# Machine-learning estimates for possibly hypothetical materials (not simulated directly)

Rh2Be2Zn [P4/mbm] by ML-DFT (r2SCAN) -> predicted Eg 0.00 eV
Si2AuRu5B2 [P4/mbm], B diffusion via vacancies, path: the easiest by ML-r²SCAN on a learned potential's paths -> E_mig 2.60 eV
platinum(001) coating on Al-terminated γ-LiAlO2-type lithium aluminate (101) by ML-r²SCAN+rVV10 with HSE06 band edges -> n-SBH 3.82 eV
MgHf2ZrRh4 [R-3m] by ML-DFT (r2SCAN) -> bulk modulus 170 GPa
B3 quicklime (110) by ML-DFT (r2SCAN) -> surface energy 1.00 J m-2
dinickel germanide (001) grown on Cu2CdGeTe4(001) by ML-r²SCAN+rVV10 (remark: this method failed a lab check) -> W_sep 1.61 J m-2
glassy Si0.44N0.31H0.25 (density 2.247 g/cm³) by ML-DFT (r2SCAN) (remark: a learned potential made the glass) -> zero-frequency dielectric constant 8.2
NaLi2Y2MoO6 [C2] by ML-DFT (PBEsol) -> bulk modulus 107 GPa
thallium(0001) coating on Co2Si-type dinickel silicide (101) by ML-r²SCAN+rVV10 (remark: this method failed a lab check) -> W_sep 1.72 J m-2
LaLu(CN2)3 (02-21) [R3c] by ML-DFT (r2SCAN) -> ionisation energy 5.55 eV
film of Cu3Se2 on AlGaN2(000-1) by ML-r²SCAN with HSE06 band edges (remark: this method failed a lab check) -> n-SBH 3.12 eV
AlSiNSeF2 (001) [Pm] by ML-r²SCAN+rVV10 -> surface energy 0.17 J m-2
YC6N9 [Cmcm] by ML-DFT (r2SCAN) -> electron band mass 1.24 m_e
Ag3In on AlAs(001) by ML-DFT (r2SCAN) -> interfacial energy σ 0.77 J m-2
bilayer TaSe2Br2 by ML-r²SCAN+rVV10 (remark: this method failed a lab check) -> work of separation W_sep 0.231 J m-2
HgInGaS4 [I-4], temp. 300 K by ML-r²SCAN+rVV10 -> lattice thermal conductivity κ_pure of isotopically pure material 1.99 W/(m K)
glassy B0.78H0.22 (density 2.717 g/cm³) by ML-r²SCAN+rVV10 (remark: a learned potential made the glass) -> formation energy 0.24 eV atom⁻¹
amorphous Ga63Sn14La12Zn11 oxide by ML-DFT (r2SCAN) (remark: a learned potential made the glass) -> zero-frequency dielectric constant 13.8
amorphous Ge35Si26Zn20B19 oxide by ML-r²SCAN+rVV10 (remark: a learned potential made the glass) -> formation energy -2.17 eV atom⁻¹
ordered Hf0.25Zr0.75Zn2 [P-31m] by ML-DFT (r2SCAN) -> predicted Eg 0.00 eV
Pm3Co4 (121) [Immm] by ML-DFT (r2SCAN) -> surface energy 1.16 J m-2
Ti3Co2Si [Cmmm] by ML-DFT (r2SCAN) (remark: without LO-TO splitting) -> ω_max(Γ) 352 cm-1
glassy Ge54Te32Sb14 by ML-r²SCAN+rVV10 (remark: a learned potential made the glass) -> mass per unit volume 5.55 g/cm^3
Ag3MnF8 [I4mm] by ML-r²SCAN+U -> bulk modulus 57 GPa